Mg on In's site in InGa7O12 in P-1 was studied in ML-HSE06 (remark: further charges may be stable), where its (0/-1) charge transition level above the VBM equals 0.83 eV.